Predictions of a model fitted to DFT for materials that may not exist.

a-Hf₀.₇₁W₀.₂₉O₂.₂₉ by ML-r2SCAN+rVV10 (remark: a learned potential made the glass) -> E 95 GPa
Pd (111)/Nb₂C (011̄1) interface by ML-r2SCAN+rVV10 (remark: this method failed a lab check) -> reversible work per unit area to separate the interface into two free surfaces 4.27 J/m^2
terbium pyrogermanate (P1, #1) by ML-HSE06, on the structure from r2SCAN -> high-frequency dielectric constant (HSE06) 3.41
GaAs₁₋ₓSbₓ (x = 0.25)–InₓAl₁₋ₓP (x = 0.1875) heterointerface, strained to GaAs (001) by ML-HSE06+SOC (remark: this method failed a lab check) -> CBO (In₀.₁₈₇₅Al₀.₈₁₂₅P − GaAs₀.₇₅Sb₀.₂₅) -0.18 eV